Surrogate-model predictions

crystal	functional	remark	work of separation [J/m²]
cubic LaMg(110) on a cubic Tl2PtCl6(110) substrate	ML-estimated r²SCAN+rVV10	this method failed a lab check: work of separation	2.1